K2O (space group Fm-3m)
functional: ML-DD-r2SCANH
DD-r2SCANH minimum direct gap minus fundamental gap: 0.11 eV